According to ML-r²SCAN+U and HSE06, HfGePO6 [P3221, no. 154] has a below-gap reflectance of 0.08.

At the ML-HSE level, BaSiSe3 [C2/m, no. 12] shows a below-gap reflectance of 0.16.

According to ML-HSE, Rb2CuZnF6 [P21/c] has a below-gap reflectance of 0.042.

According to ML-HSE, Sr3TaSb3O [Pnma] has a below-gap reflectance of 0.22.

According to ML-HSE, Sr2LaInO5 [Cmc21] has a below-gap reflectance of 0.10.

At the ML-r²SCAN level, SnTa2O6 [P21/m] shows a below-gap reflectance of 0.16.

At the ML-HSE level, Al3Tl2GaN6 [Cc, no. 9] shows a below-gap reflectance of 0.17.

According to ML-HSE, In6Sn7SO16 [P-1] has a below-gap reflectance of 0.15.